# Neural-network predictions for known or invented materials (not simulated directly)

When Ge5Sn4Tc2Ti5 [Pmc21] is calculated with ML-r2SCAN meta-GGA, the formation energy is -0.37 eV per atom.
When the CuAu(101)–VSi-ended V3Si(001) interface is calculated with ML-r2SCAN+rVV10 (remark: this method failed a lab check), the work of separation is 3.37 J/m².
When Cu3Au(111) on Si-ended Mo3Si(110) (A15 structure) is calculated with ML-r2SCAN+rVV10 (remark: this method failed a lab check), the work of separation is 2.95 J/m².
We ran ML-r2SCAN meta-GGA on a Mo/InP(110) Schottky junction and found that its interface energy is 0.96 J/m².